All values below are estimates from a machine-learned model of what the named method would give, not calculations or measurements. Some random noise has been added.

With ML-estimated HSE06, the E_b (positive = bound) for neutral defects for the Co–Se complex (Co_i–Se_Ge) in α-Ge is about 0.7 eV.
With the ML-estimated HSE06 functional, the binding energy E_b (> 0 is attractive) for neutral pair from neutral constituents for a La–Sn defect pair (La_Ge–Sn_Ge) in zinc blende SiGe (ordered alloy) works out to 0.2 eV.
With ML-estimated HSE06, the sequential binding energy (energy with which the preformed neutral cluster holds one further neutral interstitial) for the complex formed when one Zr atom in an interstitial position joins the AsV cluster in Si is 3.0 eV.
Turning to the Cr_i defect held at the BV complex in germanium (remark: all defects neutral), the ML-estimated HSE06 incremental interstitial binding energy amounts to about 4.14 eV.
